Estimated by a model fitted to DFT

At the surrogate hybrid DFT (HSE06) level, Mg on Ga's site next to Te on O's site in β-Ga2O3 (C2/m) (remark: shallow levels aren't counted) shows a transition level (1+/3+) below Ec of 2.81 eV.

According to estimated hybrid DFT (HSE06), a complex of a carbon-for-oxygen substitution and a scandium-for-aluminum substitution in corundum (Al2O3) (remark: shallow levels aren't counted) has a triple donor level (2+/3+) below Ec of 5.89 eV.

At the ML-hybrid DFT (HSE06) level, a complex of a tungsten-for-hafnium substitution and a tungsten-for-hafnium substitution in monoclinic HfO2 (remark: shallow levels aren't counted) shows a donor level (0/1+) below Ec of 2.12 eV.

At the ML-estimated hybrid DFT (HSE06) level, a complex of a beryllium-for-indium substitution and the nitrogen interstitial in c-In2O3 (remark: shallow levels aren't counted) shows a donor level (0/1+) below Ec of 0.6 eV.

According to ML-hybrid DFT (HSE06), a complex of an oxygen vacancy and the chromium interstitial in monoclinic HfZrO4 (No. 7) (atomically ordered alloy) (remark: shallow levels aren't counted) has a transition level (4+/5+) below Ec of 3.94 eV.

According to ML-predicted hybrid DFT (HSE06), Sb on In's site next to interstitial N in zinc-blende InP (F-43m) (remark: shallow levels aren't counted) has a donor level (0/1+) below Ec of 0.02 eV.

According to ML-hybrid DFT (HSE06), As on Ga's site next to interstitial K in zinc-blende GaAs (F-43m) (remark: shallow levels aren't counted) has a double donor level (1+/2+) below Ec of 1.1 eV.

At the ML-estimated hybrid DFT (HSE06) level, a complex of the chromium interstitial and the vanadium interstitial in Si (remark: shallow levels aren't counted) shows a donor level (0/1+) below Ec of 0.08 eV.

According to ML-predicted hybrid DFT (HSE06), Au on Si's site next to F on Si's site in 3C-SiC (F-43m) (remark: shallow levels aren't counted) has a double acceptor level (2-/1-) below Ec of 0.16 eV.

At the ML-estimated hybrid DFT (HSE06) level, La on Al's site next to Y on Al's site in wurtzite AlN (P63mc) (remark: shallow levels aren't counted) shows a double donor level (1+/2+) below Ec of 5.55 eV.